| formula | space group | functional | result |
|---|---|---|---|
| V₂SiO₄ | Pnma | ML-r2SCAN+U | mean field temperature 448 K |
| CeIr₄As₁₂ | Im3̄ | ML-r²SCAN | bulk over shear modulus 1.6 |